Crystal; Space group; Theory; Average linear thermal expansivity at T = 300 K [ppm/K]
Ga8BiAs7; F-43m; ML-r2SCAN; 7